These notes report only estimates from a machine-learned model of what the named methods would give, not calculations or measurements. Some random noise has been added.

Here the segregation energy (energy change on moving the dopant from inside the semiconductor to its most stable interface site) for Al on the Si sublattice at the interface between Tl and SiGe(001) (remark: an idealized interface) is given by surrogate r2SCAN as about -0.59 eV.
Entry for Cl at an interstitial site at the interface between WSi2 (MoSi2 type) and SiGe(110) (remark: an idealized interface): surrogate r2SCAN dopant segregation energy (positive if the dopant prefers the semiconductor interior to every interface site) = about -2.4 eV.
Within surrogate r2SCAN, the segregation energy for C occupying one Ge site at the Ge(001) face beneath a layer of Ni3Ge (remark: an idealized interface) comes to -1.7 eV.
Entry for an interface between NiSi2 and Ge(110) containing the Au_i defect (remark: an idealized interface): surrogate r2SCAN segregation energy per atom (most stable interface position minus a position inside the semiconductor) = -1.9 eV.
According to surrogate r2SCAN, the interface segregation energy (referenced to the dopant inside the semiconductor, negative if the best interface site attracts it) for the Gd5Si3 (relaxed from COD 1533596)/Si(111) heterointerface hosting Pt at an interstitial site (remark: an idealized interface) equals about -3.4 eV.
With the surrogate r2SCAN functional, the interface segregation energy for the B_Si substitutional defect placed at the Mo2C-on-Si(110) interface (remark: an idealized interface) works out to -0.5 eV.
